The ML-estimated lowest direct gap of Rb3Bi2Cl9 (rubidium bismuth chloride) is 3.40 eV (room temperature).